Estimates, from a fitted model

ML-estimated elastic stiffness c_13 [GPa]:
ReP₂: 132
Sr4LiNb3Re6O33: 31.7
Ga₀.₃₅Sc₀.₆₅N: 107
Bi₀.₄Sb₀.₆: 26.4
CrCS₃: 18.8
Co2O3: 167
KLiPbSe2O8: 25.6
Sn₁.₄Rh₂.₆: 143
Ba₂B₂WC: 27.5
Ge₄N₇SrY: 91
Mn₀.₉₅Zn₀.₀₅As: 29.2
Al₃Gd: 45.4
Ti₀.₃Zr₀.₇B₁.₉₇: 110